ML estimates for possibly hypothetical materials (not simulated directly).

Crystal & Space group & System & Theory & Remark & Result \\
\hline
FeN$_{2}$Se$_{2}$ & C2/m, no. 12 & - & ML-r²SCAN, from the Fermi surface & - & mean plasma frequency 1.75 eV \\
PtTe–1L-SnSe interface & - & - & ML-r²SCAN+rVV10 with HSE06 band edges & this method failed a lab check & electron Schottky barrier 1.23 eV \\
film of ZnS(110) (F$\bar{4}$3m) on As$_{2}$S$_{3}$(010) (P2$_{1}$/c) & - & - & ML-r²SCAN+rVV10 & this method failed a lab check & ideal work of separation 0.30 J m-2 \\
CuGaO$_{2}$ (copper(I) gallium oxide) & R$\bar{3}$m, no. 166 & H$_{\mathrm{i}}$ & ML-HSE06 & further charges may be stable & (1+/0) donor level above the valence band 0.68 eV \\
OsO(SO3)·H2O & P-1 & - & ML-r²SCAN+U+rVV10 & without LO-TO splitting & highest Γ-point phonon frequency 3621 1/cm \\
MgTa$_{2}$N$_{4}$ & P2$_{1}$2$_{1}$2$_{1}$, no. 19 & - & ML-HSE06 with spin-orbit coupling where it matters, averaged at 300 K, over all directions & - & direction-averaged hole mass from HSE06 1.14 mₑ \\
K$_{2}$Au$_{2}$SnS$_{4}$ & P$\bar{1}$, no. 2 & N$_{\mathrm{S}}$, Δμ at the growth limit of lowest defect ΔH$_{f}$ & ML-r²SCAN+rVV10 with HSE06 band edges & further charges may be stable & formation energy ΔE$_{f}$ with the Fermi level at the center of the bandgap 3.45 eV \\
TiSe$_{2}$–1L-SnO interface & - & - & ML-r²SCAN+rVV10 with HSE06 band edges & this method failed a lab check & electron Schottky barrier 3.02 eV \\
Ti4GeC3 & P63/mmc & - & ML-r2SCAN & without LO-TO splitting & highest Γ-point phonon frequency 690 1/cm \\
OsB$_{2}$(210) with an Al$_{3}$Sc(111) overlayer & - & - & ML-r²SCAN+rVV10 & this method failed a lab check & ideal work of separation 3.04 J m-2 \\
a-Te$_{0.49}$As$_{0.36}$Sb$_{0.15}$ & - & - & ML-r²SCAN with HSE06's shift & a learned potential made the glass; this method failed a lab check & predicted optical band gap (Tauc) 0.65 eV \\
Sc$_{5}$Cu$_{3}$ & P6$_{3}$/mcm, no. 193 & V$_{\mathrm{Cu}}^{0}$, under copper-rich conditions & ML-r2SCAN & - & formation energy E$_{f}$ 1.01 eV \\
amorphous Ga44Hf28Zr28 oxide & - & - & ML-r2SCAN & a learned potential made the glass & ε$_{s}$ 16.8 \\
Au$_{2}$RuO$_{5}$ & P1, no. 1 & - & ML-r2SCAN & without LO-TO splitting & highest Γ-point phonon frequency 746 1/cm \\
YTiNbO6 & Imm2 & - & ML-r²SCAN+U & - & predicted electronic band gap 3.51 eV \\
Sr$_{2}$Mn(HSeO$_{3}$)$_{2}$(SeO$_{3}$)$_{2}$ & P$\bar{1}$, no. 2 & - & ML-HSE06 & - & clamped-ion dielectric permittivity ε(∞) 3.01 \\
crystalline VWC$_{2}$ in contact with a-Al$_{2}$O$_{3}$, interfacial oxygen 4.5 nm⁻² & - & - & ML-r2SCAN & a learned potential made the glass & unrelaxed work of separation 2.12 J m-2 \\
Tl$_{2}$Zr(AsO$_{4}$)$_{2}$ & P$\bar{3}$, no. 147 & - & ML-r2SCAN & - & bulk elastic modulus 32.5 GPa \\
Te impurity in Cu at T = 700 K & - & - & ML-r2SCAN & - & grain boundary segregation free energy -0.93 eV \\
Al5Fe2Co3Ge5O25 & P-1 & - & ML-HSE06 & - & predicted electronic band gap 3.56 eV \\
PbRu in contact with a-ZrO$_{2}$ & - & - & ML-r2SCAN & a learned potential made the glass; this method failed a lab check & effective gate work function φ$_{m}$,eff 4.20 eV \\
Co(10$\bar{1}$0)–1L-GaTe interface & - & - & ML-r²SCAN+rVV10 & - & unrelaxed work of separation W$_{sep}$ 1.02 J m-2 \\
Ru(0001) on LiYF4(101) (scheelite structure) & - & - & ML-r²SCAN+rVV10 with HSE06 band edges & - & electron Schottky barrier 4.27 eV \\
PbS(100) (Fm$\bar{3}$m) on a GaAs(110) (F$\bar{4}$3m) substrate, fit 2 & - & - & ML-r²SCAN+rVV10 with HSE06 band edges & - & barrier height for holes going from PbS to GaAs -0.01 eV \\
a-Se$_{0.5}$As$_{0.42}$Si$_{0.08}$ & - & - & ML-r²SCAN+rVV10 & a learned potential made the glass & formation energy -0.10 eV atom⁻¹ \\
Sr$_{2}$Pt$_{3}$AlSi$_{4}$ & P$\bar{4}$m2, no. 115 & - & ML-r2SCAN & - & bulk elastic modulus 118 GPa \\
BiLuF$_{2}$O$_{2}$ (201) & P$\bar{4}$m2, no. 115 & - & ML-r2SCAN & - & surface energy 0.62 J m-2 \\
Nb$_{2}$Ni$_{4}$Bi$_{2}$S$_{7}$ & I4/mcm, no. 140 & - & ML-HSE06 & - & predicted electronic band gap 0.00 eV \\
I4/mmm ZrH2(101) on I-42m Cu2CdSiTe4(103), fit 3 & - & - & ML-r²SCAN+rVV10 & this method failed a lab check & ideal work of separation 1.10 J m-2 \\
Pb$_{0.5}$Ca$_{0.5}$ZrO$_{3}$/BaTiO$_{3}$ interface, strained to Sr$_{0.5}$Ca$_{0.5}$Zr$_{0.75}$Ti$_{0.25}$O$_{3}$ (001) & - & - & an ML model of a dielectric-dependent hybrid+SOC & this method failed a lab check & barrier height for electrons going from Ca$_{0.5}$Pb$_{0.5}$ZrO$_{3}$ to BaTiO$_{3}$ -1.94 eV \\
film of Te(10$\bar{1}$0) (P3$_{1}$21) on HfIr$_{3}$(100) (Pm$\bar{3}$m), fit 2 & - & - & ML-r²SCAN+rVV10 & this method failed a lab check & ideal work of separation 3.15 J m-2 \\
BaCuScS$_{3}$ & Cmcm, no. 63 & Mg$_{\mathrm{Cu}}$ & ML-r²SCAN with HSE06 band edges & further charges may be stable & (1+/0) donor level above the valence band 1.74 eV \\